| Crystal | Space group | Method | Result |
|---|---|---|---|
| ZnCoSi2O6 | P21 | ML-r2SCAN+U and HSE06 | high-frequency dielectric constant ε∞ 2.84 |
| AgCrS2 | P21/m | ML-DFT-r2SCAN | r2SCAN-calculated ε_inf 8.9 |
| CsK2VTe4 | Pnma | ML-DFT-r2SCAN | r2SCAN-calculated ε_inf 5.71 |
| CuMg2GaTe4 | I-42m | ML-r2SCAN and r2SCAN+rVV10 | high-frequency dielectric constant ε∞ 7.42 |
| LiMg6InO8 | P4/mmm | ML-DFT-r2SCAN | high-frequency dielectric constant ε∞ 3.27 |
| Fr4KMgMnAgF12 | Imm2 | ML-r2SCAN+U and HSE06 | high-frequency dielectric constant ε∞ 2.47 |
| Y2BC2H | Pnma | ML-DFT-r2SCAN | high-frequency dielectric constant ε∞ 9.6 |
| YCu3O3 | P42/nmc | ML-PBEsol+U | high-frequency dielectric constant ε∞ 7.04 |
| Rb5Nb2S4F9 | R-3 | ML-DFT-HSE06 | high-frequency dielectric constant ε∞ 2.65 |
| Ti3W3S2O15 | Cccm | ML-DFT-HSE06 | high-frequency dielectric constant ε∞ 5.39 |
| MnPtSnO6 | P42nm | ML-r2SCAN+U and HSE06 | high-frequency dielectric constant ε∞ 6.84 |
| MgCoF5 | P21/c | ML-r2SCAN+U and HSE06 | high-frequency dielectric constant ε∞ 2.32 |